Estimated by a model fitted to DFT

ML-r2SCAN+rVV10 gives Cd(101̄1) deposited on Cd₂GeAs₄(001) (remark: this method failed a lab check: work of separation) a work of separation per unit area of 0.79 J/m². ML-r2SCAN+rVV10 predicts that R-3m Sb(0001) on P-3m1 MgI2(01-11) (remark: this method failed a lab check: work of separation) has a work of separation per unit area of 0.25 J/m². ML-r2SCAN+rVV10 gives hexagonal La(0001) deposited on RuGa₂(010) (remark: this method failed a lab check: work of separation) a work of separation per unit area of 2.97 J/m². ML-r2SCAN+rVV10 gives Tl₂O(0001) deposited on InF₃(0001) a work of separation per unit area of 0.39 J/m². ML-r2SCAN+rVV10 gives Fm-3m YP(100) on P4/mmm MnPd(001) a work of separation per unit area of 2.77 J/m². ML-r2SCAN+rVV10 gives Ta₅Si₃(101) deposited on SrAg₅(112̄1) a work of separation per unit area of 2.74 J/m². ML-r2SCAN+rVV10 gives bcc W(100) deposited on VB(010) a work of separation per unit area of 6.08 J/m². ML-r2SCAN+rVV10 gives ScS(100) deposited on BaCu₄S₃(010) (remark: this method failed a lab check: work of separation) a work of separation per unit area of 0.45 J/m². ML-r2SCAN+rVV10 predicts that Ni₃P(100) deposited on ZrTe(101̄0) has a work of separation per unit area of 1.36 J/m². ML-r2SCAN+rVV10 predicts that Fm-3m Pt(110) on R-3m RbErS2(0001) (remark: this method failed a lab check: work of separation) has a work of separation per unit area of 0.57 J/m². ML-r2SCAN+rVV10 predicts that Ru₇B₃(0001) deposited on Pt₂Si₃(0001) has a work of separation per unit area of 4.5 J/m². ML-r2SCAN+rVV10 predicts that SrTl(111) deposited on Ta₄N₅(001) has a work of separation per unit area of 1.48 J/m². ML-r2SCAN+rVV10 predicts that Co₂Si(001) deposited on CdF₂(111) (remark: this method failed a lab check: work of separation) has a work of separation per unit area of 0.83 J/m². ML-r2SCAN+rVV10 gives TmMg(100) deposited on MgPd(100) a work of separation per unit area of 3.29 J/m². ML-r2SCAN+rVV10 predicts that V(100) deposited on MoN(101̄1) has a work of separation per unit area of 4.95 J/m². ML-r2SCAN+rVV10 gives RuIn₃(101) deposited on GeS(001) a work of separation per unit area of 1.21 J/m².